Predictions of a model fitted to DFT for possibly hypothetical materials (not simulated directly).

When Ti7WN8 in P-43m is calculated with ML-r²SCAN, the density of states at the Fermi level is 0.436 per eV per atom.